{"compound": "rhombohedral Ti2O3(01-12) on a trirutile MgSb2O6(100) substrate, fit 2", "method": "ML-r²SCAN+rVV10 with HSE06 band edges", "remark": "this method failed a lab check", "electron barrier [eV]": -0.21}